Rough figures, taken from calculations and perturbed at random

Calculations on a carbon dopant on an oxygen site next to copper at an interstitial site in corundum (Al2O3) with approximate DFT-HSE06 (remark: a level of C_O–Cu_i may be missing) yield a trap level E_t − E_v (0/1−) of 4.26 eV.